Output of a DFT surrogate for known or invented materials (not first-principles results).

ML-RPBE run on orthorhombic CoSi₅Y₃ (021) (Cmcm) finished: adsorption energy of atomic carbon at the GGA-RPBE level = 2.15 eV
ML-RPBE run on orthorhombic As₄Cu₃Y₂ (010) (Cmcm) finished: adsorption energy of OH calculated with the RPBE functional = -0.77 eV
an ML model of the study of adsorption in HSE06+D4 (starting from r2SCAN's structures) run on rhombohedral HfN₂Ta (10-14) (R-3m) finished: E_ads of OH (HSE06+D4) = -1.69 eV
ML-RPBE run on Y2GeSi3 (Amm2), (113) surface finished: adsorption energy of CO calculated with the RPBE functional = -0.70 eV